Estimated by a model fitted to DFT

formula & space group & system & method & result \\
\hline
zinc blende aluminium arsenide & - & F diffusing interstitially, charge state +1 & ML-estimated hybrid DFT (HSE06) & migration barrier 1.82 eV \\
HfO2 & Pca21 & Ta on Hf's site next to interstitial Cu & ML-hybrid DFT (HSE06) & association energy for Ta_Hf²⁻ + Cuᵢ⁻ ⇌ (Ta_Hf-Cuᵢ)³⁻ (energy released on pairing) 0.93 eV \\